Estimated by a model fitted to DFT

hexagonal NbSe<sub>2</sub>(0001)/rhombohedral LiPb(10-11) by ML-r²SCAN+rVV10 => work of interfacial separation 1.52 J m⁻²
hexagonal CaAgAs(10-10)/tetragonal K<sub>2</sub>HgO<sub>2</sub>(110) by ML-r²SCAN+rVV10 => work of interfacial separation 0.95 J m⁻²
orthorhombic SrCO<sub>3</sub>(101)/cubic BeS(110) by ML-r²SCAN+rVV10 => work of interfacial separation 0.65 J m⁻²
tetragonal InBi(001)/cubic HfC(100) by ML-r²SCAN+rVV10 => work of interfacial separation 0.75 J m⁻²
Pm-3n W(110) on Cmc21 K2S3(010) by ML-r²SCAN+rVV10 (remark: this method failed a lab check: work of separation) => work of interfacial separation 3.25 J m⁻²
cubic LaCd(100)/cubic LiCl(100) by ML-r²SCAN+rVV10 (remark: this method failed a lab check: work of separation) => work of interfacial separation 0.46 J m⁻²
pyrochlore Bi<sub>2</sub>Ir<sub>2</sub>O<sub>7</sub>(111)/trigonal SrMg<sub>2</sub>As<sub>2</sub>(0001) by ML-r²SCAN+rVV10 (remark: this method failed a lab check: work of separation) => work of interfacial separation 1.84 J m⁻²
Pu2C3-type Y<sub>2</sub>C<sub>3</sub>(100)/NaCl-type LiI(100) by ML-r²SCAN+rVV10 (remark: this method failed a lab check: work of separation) => work of interfacial separation 0.73 J m⁻²